Estimates for ideal, clean interfaces

Formula	Method	Remark	Work of separation [J/m²]
Sr2PdO3(001) on top of InP(111)B	estimated r²SCAN+rVV10	-	0.85
TiN(100) on top of NbRu(110)	estimated r²SCAN+rVV10	-	3.11
tetragonal MoO2(100) on top of TbZn(110)	estimated r²SCAN+rVV10	-	3.21
Fd-3m C(100) on R-3c InF3(10-14)	estimated r²SCAN+rVV10	-	1.59
Hf2Ge(101) on top of CoSn2(101)	estimated r²SCAN+rVV10	-	2.88
Pnma FeB(110) on Fm-3m NbN(100)	estimated r²SCAN+rVV10	-	2.44
Rh(111) coating on Y2O3(110) (bixbyite type)	estimated r²SCAN+rVV10	this method failed a lab check: a work of adhesion's change between two substrates	2.03
Ge3N4(10-10) on top of As2S3(010)	estimated r²SCAN+rVV10	-	0.91